These calculated values have been blurred a little, so none is exact

{"compound": "wurtzite GaN", "space_group": "P63mc", "system": "Mg substituting for Ga and In occupying one Ga site on neighbouring sites", "method": "approximate HSE06", "remark": "a level of In_Ga–Mg_Ga(0) may be missing", "binding energy when E_F lies at the valence band's top [eV]": -0.04}
{"compound": "baddeleyite-type HfO2", "system": "interstitial H next to interstitial N", "method": "approximate HSE06", "remark": "H_i–N_i can rearrange into a lower defect; N_i can rearrange into a lower defect", "complex binding energy for total charge 0 [eV]": 1.09}
{"compound": "periclase (MgO)", "system": "nearest-neighbor pair of a Ga_Mg substitution and B replacing a Mg atom", "method": "approximate HSE06", "remark": "B_Mg–Ga_Mg(-3) has rearranged away from the named sites; the host may rearrange around B_Mg–Ga_Mg(-3); some electrons of B_Mg–Ga_Mg(-3) may be the host's own; some electrons of B_Mg(-2) may be the host's own", "fixed-charge binding energy (q = -3) [eV]": 1.19}
{"compound": "beta-Ga2O3", "system": "Hf on the Ga sublattice immediately neighbouring Ge occupying one Ga site", "method": "approximate HSE06", "binding energy of the +2 complex [eV]": 0.07}
{"compound": "SiGe, ordered as zinc blende (the real alloy is random)", "system": "P atom occupying a Si site beside As in place of one Si atom", "method": "approximate HSE06", "remark": "As_Si–P_Si(+1) can rearrange into a lower defect; As_Si–P_Si can rearrange into a lower defect; P_Si(+1) can rearrange into a lower defect", "binding energy (positive if they attract) (As_Si(+1) + P_Si(+1) + e⁻ → As_Si–P_Si(+1)) [eV]": -0.23}
{"compound": "corundum (Al2O3)", "system": "Ge_Al-H_i pair", "method": "approximate HSE06", "remark": "some electrons of Ge_Al(-3) may be the host's own", "binding energy for E_F pinned at the conduction band's bottom [eV]": 0.19}
{"compound": "cubic In2O3", "system": "Al on In's site next to Mo on In's site", "method": "approximate HSE06", "binding energy in the neutral charge state [eV]": 0.08}
{"compound": "germanium", "system": "V_Ge vacancy beside N at a Ge site", "method": "approximate HSE06", "fixed-charge binding energy (q = -2) [eV]": 1.7}
{"compound": "cubic AlAs", "system": "Be at an Al site paired with a Te atom occupying an As site", "method": "approximate HSE06", "binding energy of the pair in charge state 0 [eV]": 0.84}
{"compound": "C", "space_group": "Fd-3m", "system": "B on C's site next to B on C's site", "method": "approximate HSE06", "association energy for B_C(-1) + B_C(-1) + h⁺ → B_C–B_C(-1) [eV]": 0.42}
{"compound": "zinc-blende InP", "system": "C on the P sublattice in the first coordination shell of the C_P substitutional defect", "method": "approximate HSE06", "association energy for C_P(-1) + C_P(-1) → C_P–C_P(-2) [eV]": -0.37}
{"compound": "α-quartz SiO2", "system": "B_Si-Na_i complex", "method": "approximate HSE06", "neutral-state association energy [eV]": 6.73}
{"compound": "monoclinic ZrO2", "space_group": "P21/c", "system": "substitutional N on the O site and a single N atom replacing O on neighbouring sites", "method": "approximate HSE06", "binding energy (positive if they attract) (N_O(+1) + N_O(+2) → N_O–N_O(+3)) [eV]": 3.59}
{"compound": "wurtzite AlN", "system": "N_i-N_i pair", "method": "approximate HSE06", "binding energy (positive if they attract) (N_i(0) + N_i(0) → N_i–N_i(0)) [eV]": 1.63}
{"compound": "bulk 2H-WSe2", "system": "one H atom in an interstitial position with one Ta atom in place of a host W atom as its nearest neighbour", "method": "approximate HSE06", "neutral complex dissociation energy [eV]": 2.19}
{"compound": "diamond cubic Si", "space_group": "Fd-3m", "system": "substitutional Au on the Si site and an interstitial Mn atom side by side", "method": "approximate HSE06", "complex binding energy with E_F at mid-gap [eV]": 1.64}
{"compound": "bulk hexagonal BN", "system": "complex of one B atom in place of a host N atom and the Be_B substitutional defect at nearest-neighbour separation", "method": "approximate HSE06", "binding energy (positive if they attract) (B_N(0) + Be_B(-1) → B_N–Be_B(-1)) [eV]": 0.14}
{"compound": "rutile TiO2", "system": "vacancy left by a missing Ti atom as a nearest neighbour of Nb at a site normally held by Ti", "method": "approximate HSE06", "remark": "sensitive to the host's soft mode", "complex binding energy with E_F at the host's own trapped electron's level [eV]": 0.48}
{"compound": "orthorhombic Si2N2O", "system": "Al at a site normally held by Si and one Al atom in place of a host Si atom side by side", "method": "approximate HSE06", "stabilization energy of the pair in Al_Si(-1) + Al_Si(0) → Al_Si–Al_Si(-1) [eV]": 0.46}
{"compound": "HfZrO4", "space_group": "Pc", "system": "Al on Zr's site next to Al on Zr's site, an ordered alloy", "method": "approximate HSE06", "remark": "the host may rearrange around Al_Zr–Al_Zr(0)", "binding energy with pair and constituents neutral [eV]": 1.53}
{"compound": "hexagonal La2O3", "system": "Zr_La-O_i pair", "method": "approximate HSE06", "binding energy (positive if they attract) (Zr_La(+1) + O_i(-2) → Zr_La–O_i(-1)) [eV]": 0.73}
{"compound": "HfSiO4", "space_group": "I41/amd", "system": "O vacancy beside Si at a Hf site", "method": "approximate HSE06", "binding energy of the complex formed via Si_Hf(-1) + v_O(0) → Si_Hf–v_O(-1) [eV]": 0.98}
{"compound": "cubic CdTe", "system": "nearest-neighbor pair of Na at a Cd site and a Cl atom occupying a Te site", "method": "approximate HSE06", "binding energy at E_F = mid-gap [eV]": 0.98}
{"compound": "β-Si3N4", "system": "vacancy of Si next to interstitial O", "method": "approximate HSE06", "remark": "the host may rearrange around v_Si–O_i(-6); v_Si–O_i(-6) may not be converged; v_Si–O_i can rearrange into a lower defect; v_Si(-4) may not be converged; v_Si can rearrange into a lower defect; the host may rearrange around O_i(-2)", "fixed-charge binding energy for v_Si(-4) + O_i(-2) → v_Si–O_i(-6) [eV]": -1.8}
{"compound": "rutile SnO2", "system": "In replacing a Sn atom next to a N_O substitution", "method": "approximate HSE06", "pair binding energy for a Fermi level at the conduction band's bottom [eV]": -0.24}
{"compound": "zinc-blende GaP", "space_group": "F-43m", "system": "cadmium replacing a gallium atom next to zinc substituting for gallium", "method": "approximate HSE06", "Fermi-level-dependent binding energy at the valence band's top [eV]": -0.01}
{"compound": "wurtzite ZnO", "system": "Na at a site normally held by Zn and Na at a site normally held by Zn side by side", "method": "approximate HSE06", "remark": "a level of Na_Zn may be missing", "charge-conserving binding energy for Na_Zn(-1) + Na_Zn(-1) + h⁺ → Na_Zn–Na_Zn(-1) [eV]": 0.36}
{"compound": "bixbyite Sc2O3", "system": "substitutional Mg on the Sc sublattice paired with substitutional N on the O sublattice", "method": "approximate HSE06", "pair binding energy (Mg_Sc(-1) + N_O(-1) → Mg_Sc–N_O(-2)) [eV]": -0.64}
{"compound": "zinc-blende GaAs", "system": "C on As's site next to Si on As's site", "method": "approximate HSE06", "binding energy (positive if they attract) (C_As(-1) + Si_As(-1) → C_As–Si_As(-2)) [eV]": -0.85}